Estimates for ideal, clean interfaces

ML-estimated r2SCAN+rVV10 gives Fd-3m LaPt2(100) on I-4 ZnGa2Se4(100) (remark: this method failed a lab check: work of separation) a work of separation of 1.69 J/m².

ML-estimated r2SCAN+rVV10 predicts that Ni3Sn4(20-1) [C2/m] on Ir3Si(110) [I4/mcm] has a work of separation of 3.85 J/m².

ML-estimated r2SCAN+rVV10 gives P63/mmc Tc(10-11) on Fm-3m Ag(110) a work of separation of 2.97 J/m².

ML-estimated r2SCAN+rVV10 gives P63/mmc Mo2GaC(10-12) on Fm-3m Pb(111) a work of separation of 1.82 J/m².

ML-estimated r2SCAN+rVV10 gives FeNi(001) [P4/mmm] on NdCd(100) [Pm-3m] a work of separation of 3.36 J/m².

ML-estimated r2SCAN+rVV10 predicts that Fd-3m LaNi2(111) on R-3m Bi(01-15) has a work of separation of 1.68 J/m².

ML-estimated r2SCAN+rVV10 gives Ti2GaC(0001) [P6_3/mmc] on MgSiN2(010) [Pna2_1] (remark: this method failed a lab check: work of separation) a work of separation of 3.17 J/m².

ML-estimated r2SCAN+rVV10 gives YIr2(100) [Fd-3m] on SiGe(110) [F-43m] (remark: this method failed a lab check: work of separation) a work of separation of 3.42 J/m².